These calculated values have been blurred a little, so none is exact

{"compound": "polar orthorhombic HfO2", "system": "Sc on Hf's site next to Sr on Hf's site", "method": "approximate HSE06", "remark": "the host may rearrange around Sc_Hf–Sr_Hf(+2); the host may rearrange around Sc_Hf–Sr_Hf(+1)", "+2/+1 charge-state transition energy above the VBM [eV]": 0.75}
{"compound": "MoS2", "space_group": "P63/mmc", "system": "Ca migration by the interstitial mechanism, bulk 2H, charge +2", "method": "approximate r2SCAN", "remark": "r2SCAN's barrier changed by -0.28 eV from the smaller supercell to the larger, so it may not be converged in the cell's size", "migration enthalpy (within the (0 0 1) plane) [eV]": 1.51}
{"compound": "zircon-type HfSiO4", "system": "complex of F at an O site and F on the O site", "method": "approximate HSE06", "remark": "the host may rearrange around F_O–F_O(-2); the host may rearrange around F_O(-1)", "binding energy (positive if they attract) (F_O(-1) + F_O(-1) → F_O–F_O(-2)) [eV]": -0.58}
{"compound": "BeO", "system": "C substituting O and migrating via a O vacancy [-2], wurtzite", "method": "approximate r2SCAN", "remark": "At the highest saddle the closed shell isn't the lowest electronic state", "diffusion barrier (within the (0 0 1) plane) [eV]": 5.36}
{"compound": "HfZrO4", "space_group": "Pc", "system": "V_O defect paired with interstitial H at nearest-neighbour distance, an ordered alloy", "method": "approximate HSE06", "transition level above valence band (-1/-2) [eV]": 5.3}
{"compound": "wurtzite GaN", "space_group": "P63mc", "system": "Li atom occupying a Ga site paired with substitutional Mn on the Ga sublattice", "method": "approximate HSE06", "pair binding energy (Li_Ga(0) + Mn_Ga(+1) → Li_Ga–Mn_Ga(+1)) [eV]": 1.42}
{"compound": "SiC", "system": "Ar(i)^0, 3C", "method": "approximate r2SCAN", "migration enthalpy (in all three dimensions) [eV]": 1.58}
{"compound": "rutile SnO2", "system": "Ta on the Sn site paired with a missing O atom", "method": "approximate HSE06", "+3/+1 level, VBM-referenced [eV]": 2.05}
{"compound": "rock-salt TaC", "system": "Re on the Ta site paired with a Ta vacancy", "method": "approximate r2SCAN", "remark": "The lowest form has the vacancy as far from the guest as the definition allows, so they may repel, and be kept together only by the definition", "energy barrier for diffusion (excluding formation) (in all three dimensions) [eV]": 4.88}
{"compound": "quartz (SiO2)", "space_group": "P3221", "system": "Hf on Si's site next to interstitial Na", "method": "approximate HSE06", "neutral binding energy [eV]": 0.86}
{"compound": "α-Al2O3", "space_group": "R-3c", "system": "1NN complex of N substituting for O with substitutional Hf on the Al site", "method": "approximate HSE06", "thermodynamic +2/+1 level above the valence band [eV]": 1.1}
{"compound": "MgO", "space_group": "Fm-3m", "system": "complex of Sc substituting for Mg and substitutional N on the O site at nearest-neighbour separation", "method": "approximate HSE06", "binding energy when E_F lies at the conduction band's bottom [eV]": 0.68}
{"compound": "c-In2O3", "system": "Zn at an In site beside substitutional N on the O sublattice", "method": "approximate HSE06", "binding energy of the complex formed via N_O(0) + Zn_In(-1) → N_O–Zn_In(-1) [eV]": 0.54}
{"compound": "diamond", "system": "Al_C-Mg_C complex", "method": "approximate HSE06", "stabilization energy of the pair in Al_C(0) + Mg_C(+1) → Al_C–Mg_C(+1) [eV]": 3.76}
{"compound": "2H-WSe2", "system": "vacancy on the Se site beside a Re_W substitution", "method": "approximate HSE06", "+1/0 level, VBM-referenced [eV]": 0.62}
{"compound": "sinoite (Si2N2O)", "system": "vacancy of O next to a vacancy of O", "method": "approximate HSE06", "thermodynamic charge transition level (-1/-2) from the valence band [eV]": 6.26}
{"compound": "crystalline InGaZnO4, with Ga and Zn ordered in rows", "system": "Sn on Ga's site next to Sn on Ga's site", "method": "approximate HSE06", "complex binding energy for total charge +2 [eV]": -0.34}
{"compound": "monoclinic ZrO2", "system": "V_O vacancy next to a H_i interstitial", "method": "approximate HSE06", "remark": "the atom fills the vacancy", "location of ε(0/-1) above the valence band edge [eV]": 4.6}
{"compound": "silicon", "system": "first-neighbour pair formed by a single Al atom replacing Si and the O_i defect", "method": "approximate HSE06", "binding energy (positive if they attract) (Al_Si(-1) + O_i(0) → Al_Si–O_i(-1)) [eV]": 0.34}
{"compound": "monoclinic Ga2O3", "system": "extra Li atom between lattice sites with Zn substituting for Ga as its nearest neighbour", "method": "approximate HSE06", "transition level above valence band (+1/0) [eV]": 0.58}
{"compound": "wurtzite AlN", "system": "1NN complex of the V_N defect with Y on the Al sublattice", "method": "approximate HSE06", "binding energy associated with Y_Al(0) + v_N(+3) → Y_Al–v_N(+3) [eV]": 0.78}
{"compound": "h-BN", "system": "C on B's site next to N on B's site", "method": "approximate HSE06", "ε(+2/+1) − E_V [eV]": 0.75}
{"compound": "cubic CaF2", "system": "vacancy on the Ca site next to a V_F vacancy", "method": "approximate HSE06", "ε(-1/-2) above the valence band maximum [eV]": 9.14}
{"compound": "beta-Si3N4", "space_group": "P63/m", "system": "Al on Si's site next to C on N's site", "method": "approximate HSE06", "transition level above valence band (0/-1) [eV]": 1.46}
{"compound": "bixbyite Y2O3", "system": "V_O vacancy beside a fluorine atom occupying an oxygen site", "method": "approximate HSE06", "binding energy (positive if they attract) (F_O(+1) + v_O(+2) → F_O–v_O(+3)) [eV]": -0.21}
{"compound": "AlAs", "space_group": "F-43m", "system": "migration of interstitial Ni, zinc-blende, charge 0", "method": "approximate HSE06", "migration barrier (in all three dimensions) [eV]": 0.7}
{"compound": "zinc-blende GaSb", "system": "mobile interstitial Au carrying total charge +1", "method": "approximate r2SCAN", "migration energy (in all three dimensions) [eV]": 0.42}
{"compound": "wurtzite ZnO", "system": "F on O's site next to a vacancy of Zn", "method": "approximate HSE06", "charge transition level (0/-1) below the conduction band minimum [eV]": 2.45}
{"compound": "ZnSe", "system": "interstitial B with charge +1, zinc-blende", "method": "approximate r2SCAN", "diffusion barrier (in all three dimensions) [eV]": 0.14}
{"compound": "germanium", "system": "complex of boron at a germanium site and a missing germanium atom", "method": "approximate HSE06", "complex binding energy for total charge -3 [eV]": -0.44}
{"compound": "tetragonal SrTiO3", "system": "Co interstitial, q = +3, unpaired electrons: 2", "method": "approximate HSE06", "remark": "If the spin changes on the way, to 4 unpaired electrons, the barrier in HSE06 could be as low as 1.76 eV", "long-range migration barrier (in all three dimensions) [eV]": 2.54}
{"compound": "TaN", "system": "vacancy-mediated Ag_Ta (V_Ta partner), WC-type", "method": "approximate r2SCAN", "kinetic barrier to long-range diffusion (within the (0 0 1) plane) [eV]": 3.02}